Compound, Space group, Functional, Shear modulus [GPa]
Au8Ga2Si, "C2/m, no. 12", ML-r2SCAN, 18.8
Zn4InGa8Sn2, "Cmm2, no. 35", ML-PBEsol, 19.6
Y3CuAu4, R-3m, ML-r2SCAN, 21.3
YNi2Ru, "P4/mmm, no. 123", ML-r2SCAN, 59
Mg10Sn2IrAu3, P21/m, ML-r2SCAN, 26.3
BaNi9, "P-3, no. 147", ML-r2SCAN, 43.2
Ba2AgAuP2, "C2/m, no. 12", ML-r²SCAN+rVV10, 31.1
Cu3AgPd, "P-4m2, no. 115", ML-r2SCAN, 45.5